compound, space group, case, theory, energy of sulfur adsorption with the Heyd–Scuseria–Ernzerhof (HSE06) functional [eV]
Hf2CPo, No. 166, (10-14)-oriented surface, an ML model of the study of adsorption in HSE06 (starting from r²SCAN+rVV10's structures), -1.90